Approximate values: calculated results with some random noise added.

For the metastable transition level above valence band (+4/+3) of a nearest-neighbor Ca_{Zr}–N_{O} pair in monoclinic ZrO₂ (P2₁/c), approximate r²SCAN yields -0.57 eV.
With approximate HSE, the binding energy (positive if they attract) (between neutral defects) for Li on Zn's site next to Zn on Ga's site in InGaZnO4 (P2/m, an ordered alloy) is about 0.06 eV.
With approximate HSE, the metastable transition level below conduction band (-1/-2) for Mg on Al's site next to Si on Al's site in alpha-Al2O3 (R-3c) is 1.50 eV.
This section concerns In migration by the interstitial mechanism in BN (F-43m, zinc-blende, charge +3) (remark: In r2SCAN a form with the displaced host atom further from the guest, or the host further rearranged, lies up to 0.3 eV below the lowest compact form), whose migration barrier (in all three dimensions) in approximate HSE is about 4.7 eV.
At the approximate PBE0 level, the binding energy (positive if they attract) (B_Mg(0) + B_Mg(0) → B_Mg–B_Mg(0)) for a nearest-neighbor B_{Mg}–B_{Mg} pair in B1 MgO is about 5.1 eV.
